Machine-learning estimates, not calculations

ML-predicted r2SCAN+rVV10 gives a tetragonal yttrium disilicide (001)/MnIr(110) junction a work of separation W_sep of 3.87 J/m².
ML-predicted r2SCAN+rVV10 predicts that the interface between cerium(001) and calcium tungstate (112) (remark: this method failed a lab check: a work of adhesion's change between two substrates) has a work of separation W_sep of 1.5 J/m².